Surrogate-model predictions

We ran ML-estimated HSE06 on Mo occupying one Hf site adjacent to the Ba_Hf substitutional defect in monoclinic HfO2 and found that its stabilization energy of the pair in Ba_Hf(-2) + Mo_Hf(-1) → Ba_Hf–Mo_Hf(-3) is -0.31 eV. When the Sc_Al-Al_i pair in α-Al2O3 is calculated with estimated HSE06 (remark: shallow levels aren't counted), the transition level above valence band (+1/0) is 7.04 eV. When Y on In's site next to a vacancy of In in bixbyite In2O3 (Ia-3) is calculated with ML-estimated HSE06, the charge-conserving binding energy for Y_In(0) + v_In(-3) → Y_In–v_In(-3) is 0.17 eV. When one Li atom in an interstitial position immediately neighbouring Fe substituting for W in 2H-WS2 (P63/mmc) is calculated with ML-HSE06, the binding energy (positive if they attract) (Fe_W(-2) + Li_i(+1) → Fe_W–Li_i(-1)) is 1.08 eV. When the C_O-Na_Sc pair in bixbyite Sc2O3 is calculated with surrogate HSE06, the charge-conserving binding energy for C_O(+2) + Na_Sc(-2) → C_O–Na_Sc(0) is 1.76 eV. We ran ML-HSE06 on Ag on Ge's site next to Li on Ge's site in quartz-type GeO2 (remark: shallow levels aren't counted) and found that its transition level below conduction band (-2/-3) is 1.34 eV. When Ga on Hf's site next to interstitial Cr in Hf0.5Zr0.5O2 in hafnia's polar orthorhombic form, with Hf and Zr in alternate (001) planes is calculated with ML-predicted HSE06 (remark: shallow levels aren't counted), the transition level below conduction band (-3/-4) is 0.02 eV. When Ca on Be's site next to Ga on Be's site in wurtzite BeO is calculated with surrogate HSE06, the binding energy evaluated at mid-gap is 0.02 eV. When migration of the vanadium interstitial in hexagonal zinc oxide (P6₃mc, hexagonal) (wurtzite, neutral charge state) is calculated with ML-estimated r²SCAN, the migration barrier is 1.05 eV. When the Bi_Si-Co_Si complex in 4H-SiC is calculated with surrogate HSE06, the binding energy (positive if they attract) (Bi_Si(+1) + Co_Si(-2) → Bi_Si–Co_Si(-1)) is 0.99 eV. We ran estimated HSE06 on Sn on Zr's site next to a vacancy of O in zircon (ZrSiO4) and found that its binding energy when E_F lies at mid-gap is 0.95 eV. We ran estimated r2SCAN on Sn migration by the vacancy mechanism in ZnTe (F-43m) (zinc-blende, on Zn's site, paired with a vacancy of Zn, charge 0) and found that its rate-limiting migration barrier is 1.5 eV.